formula, space group, case, theory, remark, result
tetragonal BeHgSi2As4, "I-4, no. 82", Si on the As site (Si_As), ML-DD-RSH-CAM, further charges may be stable, trap level E_t − E_v (0/1-) 0.21 eV
ScTaIr2Sb2, Pmn21, -, ML-r2SCAN, -, bulk elastic modulus 164 GPa
monoclinic gallium tantalate, "P2/c, no. 13", W substitutional on Ta (W_Ta), ML-DD-RSH-CAM, further charges may be stable, trap level E_t − E_v (0/1-) 4.91 eV
BiScO3/SrZr0.25Hf0.75O3 on BaSnO3(001), -, -, an ML model of a dielectric-dependent hybrid + SOC, this method failed a lab check, conduction band offset ΔE_c (positive if lower in the first layer) 1.70 eV